| compound | space group | system | method | remark | result |
|---|---|---|---|---|---|
| tetragonal BaVSi2O6 | I4/m | - | ML-r2SCAN+U | without LO-TO splitting | highest Γ-point phonon frequency 1063 cm-1 |
| orthorhombic YRhSeS2 | Pnma | - | ML-HSE06+D3 | without LO-TO splitting | highest Γ-point phonon frequency 368 cm-1 |
| tetragonal Sc2Rh3Cd2 | I4/mmm | - | ML-r2SCAN meta-GGA | - | bulk modulus 118 GPa |
| Pb in Ag at 900 K | - | - | ML-r2SCAN meta-GGA | - | segregation free energy at grain boundaries (ΔF_seg) -0.27 eV |
| Ti0.9Sr0.1O1.16N0.5 on a GaN substrate | - | - | ML-r2SCAN with hybrid band edges | a learned potential made the glass; this method failed a lab check | conduction band offset Ec(insulator) − Ec(semiconductor) 0.30 eV |
| Zr2TiAu4 | I4/mmm | - | ML-r2SCAN meta-GGA | - | electrical resistivity at 300 K 35.6 micro-ohm cm |
| orthorhombic Mg7Te6H2O20 | Pnnm | - | ML-r2SCAN meta-GGA | - | hole effective mass 5.0 m_0 |
| tetragonal beryllium sulphide (BeS) | P42/mnm | P interstitial defect | an ML model of the study of a defect (r2SCAN, against HSE06's band edges) | further charges may be stable | mid-gap defect formation energy in the most favourable chemical-potential limit 4.45 eV |
| tetragonal Zr12Co3Re2Ni2Ru3 | P4/mmm | - | ML-r2SCAN meta-GGA | - | estimated band gap Eg 0.00 eV |
| (10-10)-oriented hexagonal Mg2W3O8 surface | P63mc | - | ML-r2SCAN+U+rVV10 | - | E_surf 2.20 J/m^2 |
| rhombohedral Cs2O(0001)/cubic SrTiO3(100) interface | - | - | ML-r2SCAN+rVV10 with HSE06 band edges | - | valence band offset Ev(film) − Ev(substrate) 2.68 eV |
| Zn(0001)/BaF2(111) | - | - | ML-r2SCAN+rVV10 with HSE06 band edges | - | barrier height ΦBn 3.26 eV |
| FeV3O8 | P1 | - | ML-r2SCAN+U and HSE06 | - | static k value 20.7 |
| Cd(0001) on CdF2(110) (fluorite structure) | - | - | ML-r2SCAN+rVV10 with HSE06 band edges | - | barrier height ΦBn 0.47 eV |
| hexagonal HfRe3N6 | P63/mcm | rhenium–hafnium anti-site defect pair, charge: 0 | ML-r2SCAN meta-GGA | - | antisite pair formation energy (nearby sites) 3.26 eV |
| monoclinic La8IrAl2 | C2/m | - | ML-r2SCAN meta-GGA | - | formation energy from the elements -0.34 eV/atom |
| orthorhombic beryllium iodide (BeI2) | Pna21 | (100) surface | ML-r2SCAN+rVV10 | - | ionization potential (IP) 6.47 eV |
| tetragonal Zn2FeMo6Pt12Rh3 | P4/mmm | - | ML-r2SCAN meta-GGA | - | estimated band gap Eg 0.00 eV |
| K2Zn(H2P2O7)2·2H2O | P-1 | La on Zn's site, in the growth that favours it most | ML-r2SCAN with HSE06 band edges | further charges may be stable | defect formation energy with EF halfway between the VBM and CBM 1.96 eV |
| GaSb/InAsSb (Sb fraction 0.3125) heterojunction on InAs(110) | - | - | ML-HSE06 + spin-orbit coupling | this method failed a lab check | valence band offset Ev(first layer) − Ev(second layer) 0.22 eV |
| 52.5ZrO2-35.8HfO2-11.7Al2O3 glass (mol%) | - | - | ML-r2SCAN with HSE06's shift | a learned potential made the glass; this method failed a lab check | estimated Tauc optical gap 5.28 eV |
| hexagonal Zr6Ba2Si | P-62m | - | ML-r2SCAN meta-GGA | - | formation energy from the elements -0.03 eV/atom |
| Hf0.6Sc0.4O1.8 on a GaSb substrate | - | - | ML-r2SCAN with hybrid band edges | a learned potential made the glass; this method failed a lab check | conduction band offset Ec(insulator) − Ec(semiconductor) 2.31 eV |
| largely disordered PtTi on amorphous HfSiO4 with 7 O/nm² between them | - | - | ML-r2SCAN meta-GGA | a learned potential made the glass; this method failed a lab check | effective work function 4.73 eV |
| monoclinic Te4Ni2Al5 | P2/m | - | ML-r2SCAN meta-GGA | - | estimated band gap Eg 0.00 eV |
| Li8TaNb7O24 | R3 | Dy on Li's site | ML-r2SCAN with HSE06 band edges | further charges may be stable; 4f levels left out | charge-state transition level (+/0) referenced to the VBM 4.55 eV |
| tetragonal ordered Mg0.5Cd0.5Se | I-42d | Cd antisite on the Se site | ML-HSE06 hybrid DFT | further charges may be stable | acceptor ionization energy (0/-) 2.75 eV |
| Al(001)/MgGa2O4(001) | - | - | ML-r2SCAN+rVV10 | this method failed a lab check | ideal work of separation 0.89 J/m^2 |
| rhombohedral Au2Cl3F | R3 | - | ML-HSE06 hybrid DFT | - | estimated band gap Eg 1.18 eV |
| In2Ni2Se | R-3m | - | ML-r2SCAN meta-GGA | - | formation energy from the elements -0.26 eV/atom |
| amorphous Sn13Se38S49 | - | - | ML-r2SCAN+rVV10 | a learned potential made the glass | formation energy relative to the pure elements -0.04 eV/atom |
| (211)-oriented tetragonal NbSn2 surface | P4/mmm | - | ML-r2SCAN meta-GGA | - | work function 4.20 eV |